Surrogate-model predictions

compound, symmetry, case, method, migration barrier [eV]
Si3N4, P63/m, "Pt migration by the interstitial mechanism, β-phase, charge +2", estimated r2SCAN, 0.68
monoclinic hafnium dioxide, -, "Lu_i migration, charge state +3", estimated r2SCAN, 2.25
orthorhombic yttrium trifluoride, -, "Cd_i migration, charge state +2", estimated r2SCAN, 1.49
orthorhombic disilicon dinitride oxide, -, "nitrogen-vacancy-assisted migration of nitrogen-site sulfur, charge state 0", ML-r2SCAN, 4.7
AlAs, F-43m, "N migration by the vacancy mechanism, zinc-blende, on As's site, paired with a vacancy of As, charge -1", ML-r2SCAN, 2.51
rutile titania, -, "Zn_i migration, charge state 0", ML-predicted r2SCAN, 0.8
WC-type tantalum mononitride, -, tantalum-vacancy-assisted migration of tantalum-site arsenic, ML-predicted r2SCAN, 3.21
zincblende zinc(II) selenide, -, "Sb_i migration, charge state 0", estimated r2SCAN, 0.7
zincblende zinc(II) sulfide, -, "sulfur-vacancy-assisted migration of sulfur-site tellurium, charge state +1", surrogate r2SCAN, 2.46
Si, Fd-3m, "C migration by the vacancy mechanism, diamond-cubic, on Si's site, paired with a vacancy of Si, charge 0", ML-estimated HSE06, 2.74
bixbyite yttrium(III) oxide, -, "yttrium-vacancy-assisted migration of yttrium-site sodium, charge state -5", estimated r2SCAN, 2.3
β-gallia, -, "Cr_i migration, charge state +4", estimated r2SCAN, 1.1
rocksalt titanium mononitride, -, nitrogen-vacancy-assisted migration of nitrogen-site zinc, ML-estimated r2SCAN, 3.35
wurtzite aluminum nitride, -, "Mn_i migration, charge state +2", surrogate r2SCAN, 1.89
diamond-cubic germanium, -, "germanium-vacancy-assisted migration of germanium-site silver, charge state -1", ML-estimated r2SCAN, 1.19
garnet Y3Al5O12, -, "Be_i migration, charge state +2", ML-predicted r2SCAN, 1
fluorite-type calcium fluoride, -, "Zr_i migration, charge state +4", surrogate HSE06, 2.87
3C-silicon carbide, -, "Ta_i migration, charge state +3", estimated r2SCAN, 2.09
zircon-type hafnium orthosilicate, -, "interstitial vanadium diffusion, charge state 0", ML-predicted HSE06, 0.92
rutile stannic oxide, -, "N_i migration, charge state -1", ML-r2SCAN, 1.54
zincblende cadmium telluride, -, "Co_i migration, charge state +1", ML-r2SCAN, 0.42
rhombohedral lithium tantalate, -, "Au_i migration, charge state +1", surrogate r2SCAN, 1.17
ordered crystalline IGZO, -, "Pt_i migration, charge state +1", ML-r2SCAN, 0.98
α-quartz germanium oxide, -, "oxygen-vacancy-assisted migration of oxygen-site carbon, charge state -2", ML-r2SCAN, 3.4